Machine-learning estimates, not calculations

Formula  System  Method  Result
SiC  Ba_Si-V_Si pair with charge +2, 4H  surrogate r2SCAN  migration energy 5.03 eV
ZnTe  0 state of C_Zn bound to a nearest-neighbour Zn vacancy, zinc-blende  ML-predicted HSE06  migration enthalpy 2.24 eV